Surrogate-model predictions

Q: What does estimated r2SCAN+rVV10 give for Hf$_{2}$Ge (101)/TiN (100)?
A: The work of interfacial separation is 1.72 J m⁻².

Q: What does estimated r2SCAN+rVV10 give for Pm-3m CoAl(100) on P21/c MoO2(010)?
A: The work of interfacial separation is 2.91 J m⁻².